Approximate values from a learned model for materials that may not exist (not calculations):

ML-DFT-HSE06 gives Sr3Y12Se7O14 (space group P1) an estimated band gap E_g of 3.38 eV.
ML-DFT-HSE06 predicts that BaYO(BO3) (space group C2, No. 5) has an estimated band gap E_g of 5.54 eV.
ML-DFT-HSE06 predicts that Mg14BaFeO16 (space group P4/mmm) has an estimated band gap E_g of 3.02 eV.
ML-DFT-HSE06 gives K3AcY2S6 (space group C2/m, No. 12) an estimated band gap E_g of 3.47 eV.
ML-DFT-HSE06 predicts that Ag4Te2F (space group Cmcm) has an estimated band gap E_g of 0.00 eV.
ML-DFT-HSE06 gives KCeBr5 (space group P-3, No. 147) an estimated band gap E_g of 2.33 eV.
ML-DFT-HSE06 predicts that InPa2Cl6 (space group P-31m, No. 162) has an estimated band gap E_g of 0.36 eV.
ML-DFT-HSE06 gives TiMn2Nb3Te12 (space group Cm, No. 8) an estimated band gap E_g of 0.00 eV.
ML-DFT-HSE06 gives RuIBr2 (space group Amm2, No. 38) an estimated band gap E_g of 0.83 eV.
ML-DFT-HSE06 predicts that K3Mg2US6 (space group C2/m, No. 12) has an estimated band gap E_g of 2.95 eV.
ML-DFT-HSE06 predicts that K2Sc2MnAg2Cl12 (space group P4/mmm, No. 123) has an estimated band gap E_g of 3.75 eV.
ML-DFT-HSE06 predicts that Hf10PbO21 (space group P-1, No. 2) has an estimated band gap E_g of 4.57 eV.